Neural-network predictions for known or invented materials:

| formula | theory | remark | work of separation with slabs frozen at the interface geometry [J/m2] |
|---|---|---|---|
| interface between largely disordered Ni₃Y and hafnium oxide, with 7 interfacial O atoms per nm² | ML-r2SCAN | a learned potential made the glass | 3.61 |
| interface between largely disordered Os₃Ca and alumina, with 7 interfacial O atoms per nm² | ML-r2SCAN | a learned potential made the glass | 2.43 |
| interface between TiBe and zirconia | ML-r2SCAN | a learned potential made the glass | 4.29 |
| interface between Lu₃Rh and silica | ML-r2SCAN | a learned potential made the glass | 2.90 |
| interface between SnSc and alumina | ML-r2SCAN | a learned potential made the glass | 1.92 |
| interface between crystalline Al₃NbN₄ and hafnium oxide | ML-r2SCAN | a learned potential made the glass | 2.96 |
| interface between MoOs and zirconia | ML-r2SCAN | a learned potential made the glass | 2.97 |
| crystalline AlN on amorphous HfO2 | ML-r2SCAN | a learned potential made the glass | 2.93 |
| interface between crystalline NbTaC₂ and hafnium oxide | ML-r2SCAN | a learned potential made the glass | 1.80 |
| interface between IrLa and alumina | ML-r2SCAN | a learned potential made the glass | 2.25 |
| interface between Ti₃Tl and alumina, with 2 interfacial O atoms per nm² | ML-r2SCAN | a learned potential made the glass | 2.28 |
| interface between ReZr and zirconia, with 7 interfacial O atoms per nm² | ML-r2SCAN | a learned potential made the glass | 3.49 |
| interface between Pt₃Re and zirconia | ML-r2SCAN | a learned potential made the glass | 1.72 |
| crystalline PbC on amorphous Al2O3 with 4.5 O/nm² between them | ML-r2SCAN | a learned potential made the glass | 1.97 |
| interface between Zr₃Sn and zirconia, with 7 interfacial O atoms per nm² | ML-r2SCAN | a learned potential made the glass | 3.39 |
| La3W on amorphous ZrO2 | ML-r2SCAN | a learned potential made the glass | 3.56 |